Estimates for ideal, clean interfaces

| compound | theory | remark | ideal work of separation [J/m^2] |
|---|---|---|---|
| tetragonal ZrH₂(112)/enargite-type Cu₃PSe₄(110) interface | ML-r2SCAN+rVV10 | this method failed a lab check: work of separation | 1.46 |
| rhombohedral MgTiO₃(011̄2)/rhombohedral IrF₃(011̄2) interface | ML-r2SCAN+rVV10 | - | 2.2 |
| P-6m2 ZrTe(10-11) on P63/mmc Li3P(0001) | ML-r2SCAN+rVV10 | this method failed a lab check: work of separation | 1 |
| orthorhombic YSi(111)/PbFCl-type LaSF(001) interface | ML-r2SCAN+rVV10 | this method failed a lab check: work of separation | 0.99 |
| aragonite-type NdBO₃(101)/PbFCl-type BaHCl(001) interface | ML-r2SCAN+rVV10 | - | 0.45 |
| rhombohedral Ti₅Al₂C₃(0001)/orthorhombic ScGe(001) interface | ML-r2SCAN+rVV10 | - | 3.02 |
| fcc Rh(111)/apatite Ca₅P₃O₁₂F(0001) interface | ML-r2SCAN+rVV10 | this method failed a lab check: work of separation | 0.63 |
| fcc Pt(100)/rhombohedral NaRhO₂(101̄4) interface | ML-r2SCAN+rVV10 | this method failed a lab check: work of separation | 2.13 |
| trigonal Ti₆O(101̄0)/monoclinic ZnWO₄(010) interface | ML-r2SCAN+rVV10 | this method failed a lab check: work of separation | 2.89 |
| fcc Ag(100)/orthorhombic CaZrO₃(010) interface | ML-r2SCAN+rVV10 | this method failed a lab check: work of separation | 1.01 |
| orthorhombic ScSi(001)/zinc-blende AlSb(110) interface | ML-r2SCAN+rVV10 | this method failed a lab check: work of separation | 1.23 |
| trirutile MgTa₂O₆(100)/tetragonal BaTiO₃(100) interface | ML-r2SCAN+rVV10 | - | 1.04 |